ML-r²SCAN gives the Rh host with La solute at T = 800 K a GB segregation free energy of -1.79 eV.

ML-r²SCAN predicts that Ca2Ti6O11N2 (C2/m) has a predicted band gap of 2.31 eV.

ML-r²SCAN predicts that La2V3 (I4/mmm) has a shear modulus of 20.0 GPa.

an ML model of the study of adsorption in HSE06+D4 (starting from r2SCAN's structures) gives the (131) surface plane of CeCo4Ga (Cmmm) an adsorption energy of oxygen from HSE06 with the D4 dispersion correction of -1.74 eV.

ML-r²SCAN predicts that Co2GeO6 (P4_2/mnm) has a predicted band gap of 0.00 eV.

ML-r²SCAN gives Cu4PbSe4 (Pna21) a free-carrier plasma frequency of 1.44 eV.

ML-r²SCAN predicts that Na2Bi2SnS5 (Pnma) has a high-frequency dielectric constant ε∞ (r2SCAN) of 9.0.

ML-HSE06 gives BiNi2O4 (Fd-3m) a predicted band gap of 0.00 eV.